At the ML-r²SCAN level, Sc$_2$SnMoO$_8$ in P2$_1$ (temperature: 300 K) shows a τ$_{median}$ of heat-conducting phonons of 7.5 ps.

At the ML-r2SCAN+U level, Bi$_2$Mn$_2$S$_7$ in Fd-3m (temperature: 300 K) shows a τ$_{median}$ of heat-conducting phonons of 5.5 ps.

At the ML-r2SCAN+U level, TlCuF$_6$ in P-1 (temperature: 300 K) shows a τ$_{median}$ of heat-conducting phonons of 6.2 ps.

At the ML-r²SCAN level, ZrWO5 in C2/c (at 300 K) shows a τ$_{median}$ of heat-conducting phonons of 1.41 ps.

At the ML-r2SCAN+rVV10 level, Eu$_8$SBr$_{12}$O in Pbam (temperature: 300 K) shows a τ$_{median}$ of heat-conducting phonons of 8.0 ps.

At the ML-r²SCAN level, Ac$_9$Co$_2$BiSe$_6$O$_{12}$ in Pnnm (temperature: 300 K) shows a τ$_{median}$ of heat-conducting phonons of 7.1 ps.

According to ML-r²SCAN, IrAg$_2$F$_6$ in P2$_1$/c (temperature: 300 K) has a τ$_{median}$ of heat-conducting phonons of 3.50 ps.

According to ML-r²SCAN, Sr$_2$Cu(AsO$_4$)$_2$ in C2/m (temperature: 300 K) has a τ$_{median}$ of heat-conducting phonons of 3.09 ps.

At the ML-r²SCAN level, Cd2CuO2F2 in I4/mmm (at 300 K) shows a τ$_{median}$ of heat-conducting phonons of 6.6 ps.

At the ML-r²SCAN level, NiZrO4 in P-1 (at 300 K) shows a τ$_{median}$ of heat-conducting phonons of 7.4 ps.

According to ML-r²SCAN, MgP$_2$ in P4$_3$2$_1$2 (temperature: 300 K) has a τ$_{median}$ of heat-conducting phonons of 38.7 ps.

According to ML-r²SCAN, BeZnP$_2$ in Pca2$_1$ (temperature: 300 K) has a τ$_{median}$ of heat-conducting phonons of 31.5 ps.

According to ML-r2SCAN+U, Ba$_2$MnMoO$_6$ in P2$_1$/c (temperature: 300 K) has a τ$_{median}$ of heat-conducting phonons of 4.5 ps.

At the ML-r²SCAN level, SrHfWO$_6$ in P-31c (temperature: 300 K) shows a τ$_{median}$ of heat-conducting phonons of 9.7 ps.

According to ML-r²SCAN, KTlF$_4$ in Pbcn (temperature: 300 K) has a τ$_{median}$ of heat-conducting phonons of 3.90 ps.

At the ML-r2SCAN+U level, Ba$_2$MnSiO$_6$ in Fm-3m (temperature: 300 K) shows a τ$_{median}$ of heat-conducting phonons of 10.0 ps.

According to ML-r2SCAN+U, GeCoCrO$_4$ in Imma (temperature: 300 K) has a τ$_{median}$ of heat-conducting phonons of 28.2 ps.

According to ML-r2SCAN+rVV10, Ag2HgSiTe2S2 in P4/mmm (at 300 K) has a τ$_{median}$ of heat-conducting phonons of 3.18 ps.

At the ML-r²SCAN level, CuGaTeSe in Cc (at 300 K) shows a τ$_{median}$ of heat-conducting phonons of 62 ps.

At the ML-r²SCAN level, Cu2NiGeS4 in I-42m (at 300 K) shows a τ$_{median}$ of heat-conducting phonons of 45 ps.

According to ML-r²SCAN, K5Rb5Y2O8 in Pmmn (at 300 K) has a τ$_{median}$ of heat-conducting phonons of 4.7 ps.

At the ML-r2SCAN+rVV10 level, Sc$_3$Ag$_4$BiTe$_8$ in C2 (temperature: 300 K) shows a τ$_{median}$ of heat-conducting phonons of 7.0 ps.

At the ML-r²SCAN level, Mg4CuTeO6 in P-1 (at 300 K) shows a τ$_{median}$ of heat-conducting phonons of 9.2 ps.

At the ML-r2SCAN+rVV10 level, double perovskite Ba$_2$InNbO$_6$ (temperature: 300 K) shows a τ$_{median}$ of heat-conducting phonons of 4.8 ps.